{"compound": "Ge/AlP on GaAs0.625P0.375(110)", "method": "ML-HSE06 + SOC", "remark": "this method failed a lab check", "electron barrier from the first layer into the second [eV]": -0.2}
{"compound": "Ga0.6875Al0.3125As/Ga0.25Al0.75As heterojunction on a (001) GaAs substrate", "method": "ML-HSE06 + SOC", "remark": "this method failed a lab check", "electron barrier from the first layer into the second [eV]": 0.0}
{"compound": "Si0.5625Ge0.4375/Si0.90625Sn0.09375 on Si0.9375Sn0.0625(001)", "method": "ML-HSE06 + SOC", "remark": "this method failed a lab check", "electron barrier from the first layer into the second [eV]": -0.2}
{"compound": "AlSb/Al0.25Ga0.75As0.3125Sb0.6875 heterojunction on a (001) GaP0.0625Sb0.9375 substrate", "method": "ML-HSE06 + SOC", "remark": "this method failed a lab check", "electron barrier from the first layer into the second [eV]": -0.5}
{"compound": "Cd0.3125Zn0.6875Se/InAs heterojunction on a (110) Ge substrate", "method": "ML-HSE06 + SOC", "remark": "this method failed a lab check", "electron barrier from the first layer into the second [eV]": -0.5}
{"compound": "In0.5Al0.0625Ga0.4375As/Al0.25Ga0.75As0.375P0.625 heterojunction on a (001) Hg0.6875Zn0.3125Se substrate", "method": "ML-HSE06 + SOC", "remark": "this method failed a lab check", "electron barrier from the first layer into the second [eV]": 0.4}
{"compound": "In0.3125Al0.4375Ga0.25N/In0.3125Al0.5625Ga0.125N heterojunction on a (0001) GaN substrate", "method": "ML-HSE06 + SOC", "remark": "this method failed a lab check", "electron barrier from the first layer into the second [eV]": 0.1}
{"compound": "Ga0.625In0.375As/GaP0.125As0.875 heterojunction on a (110) Si0.28125Ge0.71875 substrate", "method": "ML-HSE06 + SOC", "remark": "this method failed a lab check", "electron barrier from the first layer into the second [eV]": 0.4}
{"compound": "In0.3125Ga0.6875As/Zn0.875Cd0.125S0.3125Se0.6875 on GaAs0.8125Sb0.1875(001)", "method": "ML-HSE06 + SOC", "remark": "this method failed a lab check", "electron barrier from the first layer into the second [eV]": 0.4}
{"compound": "GaSb0.0625As0.9375/Al0.4375Ga0.5625As0.75Sb0.25 heterojunction on a (001) GaAs substrate", "method": "ML-HSE06 + SOC", "remark": "this method failed a lab check", "electron barrier from the first layer into the second [eV]": 0.4}
{"compound": "AlAs0.3125Sb0.6875/GaAs on GaSb(001)", "method": "ML-HSE06 + SOC", "remark": "this method failed a lab check", "electron barrier from the first layer into the second [eV]": -1.0}
{"compound": "Ge0.875Si0.125/Ge0.0625Si0.9375 heterojunction on a (001) Si0.25Ge0.75 substrate", "method": "ML-HSE06 + SOC", "remark": "this method failed a lab check", "electron barrier from the first layer into the second [eV]": -0.7}
{"compound": "Ge/AlP0.5625As0.4375 heterojunction on a (001) Si substrate", "method": "ML-HSE06 + SOC", "remark": "this method failed a lab check", "electron barrier from the first layer into the second [eV]": -0.4}
{"compound": "Al0.0625Ga0.9375As/In0.1875Al0.25Ga0.5625Sb on ZnTe(001)", "method": "ML-HSE06 + SOC", "remark": "this method failed a lab check", "electron barrier from the first layer into the second [eV]": 0.9}
{"compound": "Ge0.3125Si0.6875/MgTe0.25S0.75 heterojunction on a (110) GaAs substrate", "method": "ML-HSE06 + SOC", "remark": "this method failed a lab check", "electron barrier from the first layer into the second [eV]": 0.6}
{"compound": "ZnS0.6875Te0.3125/In0.75Ga0.25P on In0.25Ga0.75As(001)", "method": "ML-HSE06 + SOC", "remark": "this method failed a lab check", "electron barrier from the first layer into the second [eV]": -0.3}
{"compound": "In0.4375Al0.5625As0.5P0.5/Al0.25Ga0.75As0.75Sb0.25 heterojunction on a (001) In0.25Al0.75As substrate", "method": "ML-HSE06 + SOC", "remark": "this method failed a lab check", "electron barrier from the first layer into the second [eV]": -0.1}
{"compound": "GaP0.75As0.25/Ge heterojunction on a (001) AlP substrate", "method": "ML-HSE06 + SOC", "remark": "this method failed a lab check", "electron barrier from the first layer into the second [eV]": -0.2}
{"compound": "CdS/In0.25Ga0.75As0.25Sb0.75 on InP(001)", "method": "ML-HSE06 + SOC", "remark": "this method failed a lab check", "electron barrier from the first layer into the second [eV]": 0.4}
{"compound": "In0.25Ga0.75As0.125Sb0.875/Ga0.25Al0.75Sb heterojunction on a (001) In0.125Ga0.875Sb substrate", "method": "ML-HSE06 + SOC", "remark": "this method failed a lab check", "electron barrier from the first layer into the second [eV]": 0.8}
{"compound": "Ga0.8125Al0.1875As/Al0.625In0.375P heterojunction on a (110) InP substrate", "method": "ML-HSE06 + SOC", "remark": "this method failed a lab check", "electron barrier from the first layer into the second [eV]": 0.4}
{"compound": "Zn0.1875Cd0.8125Se0.5625Te0.4375/Al0.3125Ga0.6875Sb on InP(001)", "method": "ML-HSE06 + SOC", "remark": "this method failed a lab check", "electron barrier from the first layer into the second [eV]": 0.7}
{"compound": "Ge0.25Si0.75/Ge0.8125Si0.1875 heterojunction on a (001) Si substrate", "method": "ML-HSE06 + SOC", "remark": "this method failed a lab check", "electron barrier from the first layer into the second [eV]": 0.2}
{"compound": "GaAs0.3125Sb0.6875/In0.9375Ga0.0625As on AlSb(001)", "method": "ML-HSE06 + SOC", "remark": "this method failed a lab check", "electron barrier from the first layer into the second [eV]": -0.5}